Estimated by a model fitted to DFT

o-hafnium dioxide (space group Pca21), complex of a substitutional La impurity at the Hf site and a vanadium interstitial defect
functional: ML-predicted DFT-HSE06
association energy (energy released on pairing) for (La_Hf-vanadium_i)^{•} from La_Hf′ + vanadium_i^{••}: 0.65 eV